Estimated by a model fitted to DFT

ML-HSE06 predicts that the Ca_Zr-Mn_Zr pair in monoclinic ZrO2 (remark: shallow levels aren't counted) has a -3/-4 charge-state transition energy above the VBM of 3.38 eV.
estimated HSE06 predicts that the Fe_Hf-Sr_Hf pair in monoclinic HfO2 (remark: shallow levels aren't counted) has a transition level for 0/-1 relative to the VBM of 1 eV.